formula	space group	case	functional	remark	result
W host with Mn solute at T = 600 K	-	-	ML-r2SCAN	-	intergranular segregation free energy -0.7 eV
TiSi2Pb2C4O18	No. 2	substitutional B impurity at the C site (BC), optimal growth conditions for forming the defect	ML-r²SCAN with HSE06 band edges	further charges may be stable	midgap formation energy 1.0 eV
Na2LiLaBr6	No. 146	-	ML-HSE06	-	predicted electronic band gap 5.6 eV
Sr3Y4O9	No. 148	-	ML-r2SCAN	without LO-TO splitting	ω_max(Γ) 614 cm-1
Si/SiGe (6.25% Ge) interface, coherently strained to (001)-oriented Si	-	-	ML-HSE06 with spin–orbit coupling	this method failed a lab check	VBO (first layer − the second layer) -0.1 eV
Cs2RbMg2Br7	No. 139	-	ML-r²SCAN+rVV10	-	predicted electronic band gap 4.3 eV
Pt2InGa	No. 59	-	ML-r2SCAN	-	plasma frequency ω_p 6.5 eV
Pnna BiNbO4(110) on Pnma YScO3(001)	-	-	ML-r²SCAN+rVV10	this method failed a lab check	work of separation per unit area 1.8 J/m2
Y6Si4O17	No. 13	Y interstitial (Y_i), optimal growth conditions for forming the defect	ML-r²SCAN with HSE06 band edges	further charges may be stable	midgap formation energy 1.8 eV
Ti5ZnC8	No. 187	-	ML-r2SCAN	-	predicted electronic band gap 0.0 eV
a-Ge0.35Te0.32Sb0.24Se0.09	-	-	ML-r²SCAN+rVV10	a learned potential made the glass	energy of formation 0.1 eV/atom
Y4Bi2S9 (201) surface	No. 62	from the bulk band edges	ML-HSE06	-	ionization potential 6.2 eV
CaZnInOF5	No. 7	-	ML-r²SCAN+rVV10	-	shear modulus G 34 GPa
MgPd3	No. 194	Pd and Mg on each other's sites, charge: 0	ML-r2SCAN	-	formation energy of a close antisite pair 0.9 eV
NaAgBe2Cl6	No. 15	-	ML-HSE06	-	predicted electronic band gap 5.3 eV
NbGe	No. 187	neutral Nb-site vacancy (VNb), Nb-rich chemical potentials	ML-r2SCAN	-	E_f 2.2 eV
InGaAs (43.75% In)/In0.125Al0.75Ga0.125As0.875P0.125 interface, coherently strained to (110)-oriented InP	-	-	ML-HSE06 with spin–orbit coupling	this method failed a lab check	VBO (first layer − the second layer) 0.3 eV
KBSe3	No. 9	-	ML-r²SCAN+rVV10	-	conduction-band effective mass 1.3 mₑ
Cs9Np2PaHg6Te18	Pnnm	-	ML-r²SCAN+rVV10	-	formation energy -0.9 eV/atom
amorphous Y46Si43Sc11 oxynitride with 15% N	-	-	ML-r2SCAN	a learned potential made the glass	predicted energy gap including band tails 3.7 eV
MgInAlSe4	No. 82	-	ML-r²SCAN+rVV10	without LO-TO splitting	ω_max(Γ) 376 cm-1
LiZn2AlSe4	No. 82	neutral Zn-site vacancy (VZn), Zn-rich chemical potentials	ML-r²SCAN+rVV10	-	E_f 3.9 eV
NbSe2Cl2 (100) surface	No. 12	-	ML-r²SCAN+rVV10	-	E_surf 0.2 J/m2
amorphous Si53P28Ti12B7 oxide	-	-	ML-r2SCAN	a learned potential made the glass	total dielectric constant (electronic + ionic) 5.0
a-Co0.49Si0.34B0.17	-	-	ML-r2SCAN	a learned potential made the glass	energy of formation -0.2 eV/atom
NaSbO3/LaAl0.25Sc0.75O3 interface, coherently strained to (001)-oriented NdGaO3	-	-	an ML model of a dielectric-dependent hybrid with spin–orbit coupling	this method failed a lab check	VBO (first layer − the second layer) -1.0 eV
Sc5Se4 (110) surface	No. 87	-	ML-RPBE	-	DFT (RPBE) adsorption energy for C* 1.8 eV
GaAsP (87.5% P)/InGaP (12.5% In) interface, coherently strained to (001)-oriented GaAs0.75P0.25	-	-	ML-HSE06 with spin–orbit coupling	this method failed a lab check	VBO (first layer − the second layer) 0.1 eV
Zn2Si5O12	P212121	O migration by the vacancy mechanism, charge: -2, path: the easiest	ML-r²SCAN on a learned potential's paths	-	migration energy 1.1 eV
Cs2Ag2HfO4	C222	neutral Ag vacancy, Ag-rich	ML-r²SCAN+rVV10	-	E_f 1.3 eV
cubic YPt3(100)/monoclinic SrBi2O4(100) interface	-	-	ML-r²SCAN+rVV10	this method failed a lab check	work of separation per unit area 1.2 J/m2
amorphous B65Nb22Sr13 oxide	-	-	ML-r²SCAN+rVV10	a learned potential made the glass	Young's modulus (Y) 50 GPa